{"compound": "Na₃Sr₃In₂F₁₂", "space_group": "Ia3̄d", "method": "ML-r2SCAN", "remark": "without LO-TO splitting", "highest-frequency Γ mode without LO–TO splitting [cm⁻¹]": 389}
{"compound": "Ba2Au3AlIn4", "space_group": "P-4m2", "method": "ML-r2SCAN", "enthalpy of formation [eV/atom]": -0.60}
{"compound": "Zr₄NiRu₃", "space_group": "Pmmm", "method": "ML-r2SCAN", "predicted bandgap energy [eV]": 0.00}
{"compound": "POI₂F", "space_group": "Pnma", "system": "(001)-oriented surface", "method": "ML-r2SCAN+rVV10", "E_surf [J/m²]": 0.12}
{"compound": "Ba₂₁La₆Hg₂₆", "space_group": "Imm2", "method": "ML-r2SCAN", "predicted bandgap energy [eV]": 0.00}
{"compound": "Nb₂WPd", "space_group": "Cmmm", "method": "ML-r2SCAN", "enthalpy of formation [eV/atom]": -0.12}
{"compound": "MnGe2TeS2", "space_group": "Cmc21", "method": "ML-r2SCAN+rVV10", "electron band mass [m0]": 1.08}
{"compound": "amorphous Y₀.₆Ta₀.₄O₁.₅–GaN interface", "method": "ML-r2SCAN with hybrid band edges", "remark": "a learned potential made the glass; this method failed a lab check", "conduction-band offset ΔE_c (barrier for electrons) [eV]": 1.49}
{"compound": "Er₂BrO₂F", "space_group": "P1̄", "system": "temperature: 300", "method": "ML-r2SCAN", "direction-averaged phonon thermal conductivity of the isotopically pure crystal at 300 K from the Boltzmann transport equation with r2SCAN [W m-1 K-1]": 3.9}
{"compound": "Zn on a GaN(101̄0) substrate", "method": "ML-r2SCAN", "interfacial energy [J/m²]": 1.23}
{"compound": "LaScO₃/LaLuO₃ heterojunction grown on PbSnO₃(001)", "method": "an ML model of a dielectric-dependent hybrid + SOC", "remark": "this method failed a lab check", "electron barrier from LaScO₃ into LaLuO₃ [eV]": 0.81}
{"compound": "a-La₀.₅₉K₀.₂₄Ba₀.₁P₀.₀₇O₁.₂₈", "method": "ML-r2SCAN+rVV10", "remark": "a learned potential made the glass", "energy of formation [eV/atom]": -3.26}